Surrogate-model predictions for known or invented materials (not first-principles results)

ML-r2SCAN+U run on KRuO3 [Pm-3m], neutral O vacancy, O-rich finished: formation energy = 1.60 eV
ML-r2SCAN+rVV10 run on rhombohedral Sb2TeS2 [R-3m] finished: electron effective mass = 0.228 electron masses
ML-HSE06 run on (100) orthorhombic Sr7Al2FeSe24S surface [Pmc21], from the bulk band edges finished: ionization energy = 5.43 eV
ML-r2SCAN+rVV10 run on amorphous InSnAgSe (atomic ratio In:Sn:Ag:Se = 38:25:20:17) (remark: a learned potential made the glass) finished: density = 6.77 g/cm³
ML-r²SCAN run on Cs2Tl4O7 [P-31m], at 300 K finished: isotopically pure lattice thermal conductivity = 1.88 W/(m K)
ML-r2SCAN+rVV10 run on cubic ordered Mg0.6Zn0.4Se0.75S0.25 [Pm-3m] finished: mean lattice thermal conductivity with one isotope of each element at 300 K by the Boltzmann equation in r2SCAN = 4.6 W/(m K)
ML-r2SCAN+rVV10 run on Na(110)/TaSi2(0001) interface (remark: this method failed a lab check) finished: work of separation = 1.17 J/m²
ML-r2SCAN+rVV10 run on amorphous Si–Zr–O–N (27.7 at.% Si, 9.2 at.% Zr, 41.6 at.% O and 21.5 at.% N) (remark: a learned potential made the glass) finished: Young's modulus = 121 GPa
ML-r2SCAN+rVV10 run on NaBr(100) (Fm-3m) covered by HoTe(100) (Fm-3m) (remark: this method failed a lab check) finished: work of separation = 0.30 J/m²
ML-r2SCAN+D3 run on amorphous GeAsSe (atomic ratio Ge:As:Se = 7:16:77) (remark: a learned potential made the glass) finished: formation energy = -0.02 eV/atom
ML-r2SCAN+rVV10 run on TlAgThCl6 [P-31c], (10-11) surface finished: ionization energy = 6.84 eV
ML-r2SCAN+rVV10 run on CoGe(001) (C2/m) covered by Al(111) (Fm-3m) (remark: this method failed a lab check) finished: work of separation = 3.50 J/m²
ML-r2SCAN+rVV10 with HSE06 band edges run on InOF(100) (Fddd)/SrCu2O2(100) (I41/amd) finished: valence offset (film less substrate) = -2.57 eV
ML-r2SCAN+rVV10, averaged at 300 K run on tetragonal niobium molybdenum oxide Nb2MoO6 [P-421m] finished: mean hole mass = 2.06 mₑ
ML-r²SCAN run on orthorhombic SrSeO4 [Cmcm] finished: static dielectric constant = 6.8
ML-r2SCAN with HSE06's shift run on amorphous Hf–Si–Zr–Ta–O (24.1 at.% Hf, 3.3 at.% Si, 3.3 at.% Zr, 2.3 at.% Ta and 67.1 at.% O) (remark: a learned potential made the glass; this method failed a lab check) finished: estimated Tauc gap = 5.22 eV
ML-r²SCAN run on Mn2Rh4GaGe [P4/mmm] finished: estimated band gap = 0.00 eV
ML-r2SCAN+rVV10 run on amorphous B–Si–P–O (29.3 at.% B, 4.5 at.% Si, 3.8 at.% P and 62.4 at.% O) (remark: a learned potential made the glass) finished: density = 2.05 g/cm³
ML-r²SCAN run on (10-11) hexagonal magnesium gallium tin arsenide MgGa2SnAs4 surface [P-6], from the bulk band edges finished: ionization energy = 4.90 eV
ML-r²SCAN run on amorphous Sc–Si–O (24.7 at.% Sc, 12.7 at.% Si and 62.5 at.% O) (remark: a learned potential made the glass) finished: formation energy = -3.39 eV/atom
ML-r²SCAN run on SiO2/HfO2 (amorphous, oxide dipole layer with Te/Eu = 75/25) (remark: a learned potential made the glass; this method failed a lab check; the HfO2 is largely crystalline) finished: threshold shift = -0.751 V
ML-r²SCAN run on (0001) trigonal Sr-Ir-Ga-Sn compound Sr2Ir4GaSn3 surface [P-3m1] finished: adsorption energy of N by r2SCAN = -0.04 eV
ML-r²SCAN run on trigonal Ta-Ti-Al-Rh compound Ta7Ti3AlRh28 [P-31m] finished: formation energy = -0.70 eV per atom
ML-r²SCAN run on Sn3C on top of a-Al2O3 (remark: a learned potential made the glass) finished: unrelaxed work of separation = 0.57 J/m²